- a-Si<sub>0.45</sub>Ba<sub>0.38</sub>Zr<sub>0.17</sub>O<sub>1.302</sub>N<sub>0.212</sub>: ML-r2SCAN with HSE06's shift (remark: a learned potential made the glass; this method failed a lab check) estimated Tauc optical gap 4.50 eV
- a-Ta<sub>7</sub>Ge<sub>38</sub>Sb<sub>10</sub>S<sub>45</sub>: ML-r2SCAN with HSE06's shift (remark: a learned potential made the glass; this method failed a lab check) estimated Tauc optical gap 0.87 eV
- amorphous Zr89Li11 oxynitride with 24% N: ML-r2SCAN with HSE06's shift (remark: a learned potential made the glass; this method failed a lab check) estimated Tauc optical gap 3.54 eV
- amorphous 52.7Al<sub>2</sub>O<sub>3</sub>·25.9Ga<sub>2</sub>O<sub>3</sub>·21.4WO<sub>3</sub>: ML-r2SCAN with HSE06's shift (remark: a learned potential made the glass; this method failed a lab check) estimated Tauc optical gap 4.44 eV